Machine-learning estimates for materials that may not exist (not simulated directly)

[ML-r2SCAN+rVV10 shifted to the HSE06 gap] Br₆GeSn₂ [#164]: birefringence Δn at 589 nm = 0.107